At the ML-r2SCAN level, a neutral O vacancy in Ti3GaO in Cmcm shows a net magnetic moment of the vacancy supercell relative to the pristine supercell of 0.006 μB.

According to ML-r2SCAN, a neutral missing Ag atom in AgHC<sub>5</sub>O<sub>4</sub>S<sub>2</sub> in P2<sub>1</sub>/c has a net magnetic moment of the vacancy supercell relative to the pristine supercell of 0.492 μB.